Surrogate-model predictions

We ran ML-HSE06 on the complex formed by a La substitutional on B and F in an interstitial position in h-boron nitride and found that its binding energy (positive if they attract) (between neutral defects) is 3.16 eV. When the complex formed by a Be substitutional on Ga and a Ta substitutional on Ga in beta-gallium(III) oxide is calculated with ML-predicted HSE06, the binding energy (positive if they attract) (between neutral defects) is 3.24 eV. We ran ML-estimated HSE06 on the complex formed by a Se substitutional on O and Na in an interstitial position in rhombohedral perovskite LAO and found that its binding energy (positive if they attract) (Se_O(0) + Na_i(+1) → Se_O–Na_i(+1)) is 0.22 eV. We ran estimated HSE06 on the complex formed by a Ca substitutional on Ga and an O substitutional on As in zinc blende gallium arsenide [F-43m] and found that its binding energy (positive if they attract) (Ca_Ga(-1) + O_As(+1) → Ca_Ga–O_As(0)) is 1.57 eV. When the complex formed by a C substitutional on O and a Sc substitutional on Mg in rock salt magnesium oxide is calculated with surrogate HSE06 (remark: shallow levels aren't counted), the transition level above valence band (+1/0) is 2.64 eV. We ran ML-predicted HSE06 on B on Ga's site next to interstitial Cu in wurtzite GaN [P63mc] (remark: shallow levels aren't counted) and found that its transition level above valence band (+2/+1) is 0.81 eV. We ran surrogate HSE06 on the complex formed by a Zn substitutional on Si and Cu in an interstitial position in quartz (silica) [P3_221] (remark: shallow levels aren't counted) and found that its transition level above valence band (-1/-3) is 7.46 eV. When the complex formed by a Ba substitutional on Zr and a Ta substitutional on Zr in monoclinic zirconium dioxide is calculated with ML-estimated HSE06 (remark: shallow levels aren't counted), the transition level above valence band (+1/-1) is 1.43 eV. When the complex formed by a Si vacancy and Ni in an interstitial position in 4H-silicon carbide [P6_3mc] is calculated with ML-predicted HSE06 (remark: shallow levels aren't counted), the transition level above valence band (-2/-3) is 3.09 eV. We ran ML-r²SCAN on V_Al-mediated Hf_Al diffusion in wurtzite aluminum nitride [P6_3mc] (doubly negative) and found that its migration barrier is 2.74 eV. We ran ML-predicted HSE06 on the complex formed by a Lu substitutional on Zn and O on the Zn site in wurtzite zinc oxide [P6_3mc] and found that its binding energy (positive if they attract) (Lu_Zn(+1) + O_Zn(0) → Lu_Zn–O_Zn(+1)) is 0.84 eV. We ran ML-predicted HSE06 on the complex formed by a Fe substitutional on Hf and a W substitutional on Hf in ferroelectric orthorhombic hafnia and found that its binding energy (positive if they attract) (between neutral defects) is 2.61 eV. We ran ML-predicted HSE06 on the complex formed by a Ga substitutional on P and a S substitutional on P in zinc blende indium phosphide [F-43m] (remark: shallow levels aren't counted) and found that its transition level above valence band (+2/+1) is 0.26 eV. We ran ML-estimated HSE06 on the complex formed by a Si substitutional on Al and Ni in an interstitial position in alpha-aluminum oxide [R-3c] and found that its binding energy (positive if they attract) (Si_Al(+1) + Ni_i(+1) → Si_Al–Ni_i(+2)) is -0.3 eV. When diffusion of interstitial Mn in zircon-type hafnium silicate [I4_1/amd] (triply positive) is calculated with surrogate HSE06, the migration barrier is 0.76 eV. When the complex formed by a Ge substitutional on Si and a Sc substitutional on Si in beta-silicon nitride [P6_3/m] is calculated with estimated HSE06, the binding energy (positive if they attract) (between neutral defects) is 0.02 eV. When V_O-mediated I_O diffusion in tetragonal STO [I4/mcm] (triply positive) is calculated with ML-predicted r²SCAN, the migration barrier is 1.32 eV. When diffusion of interstitial W in bixbyite indium(III) oxide [Ia-3] (doubly positive) is calculated with surrogate r²SCAN, the migration barrier is 1.61 eV. We ran estimated HSE06 on the complex formed by a La substitutional on Zn and a Zn vacancy in zinc blende ZnS [F-43m] and found that its binding energy (positive if they attract) (between neutral defects) is 3.28 eV. We ran estimated HSE06 on Ca on B's site next to O on As's site in cubic BAs [F-43m] (remark: shallow levels aren't counted) and found that its transition level above valence band (+1/0) is 0.14 eV. When C on O's site next to Cu on Ge's site in rutile GeO2 [P42/mnm] is calculated with ML-HSE06 (remark: shallow levels aren't counted), the transition level above valence band (+1/-1) is 2.48 eV. We ran ML-HSE06 on diffusion of interstitial Si in zinc blende ZnTe [F-43m] (doubly positive) and found that its migration barrier is 0.99 eV. We ran ML-HSE06 on the complex formed by a W substitutional on La and a La vacancy in A-type lanthana and found that its binding energy (positive if they attract) (W_La(+2) + v_La(-3) → W_La–v_La(-1)) is 1.16 eV. When V_Y-mediated Hf_Y diffusion in bixbyite yttria [Ia-3] (doubly negative) is calculated with estimated r²SCAN, the migration barrier is 3.23 eV.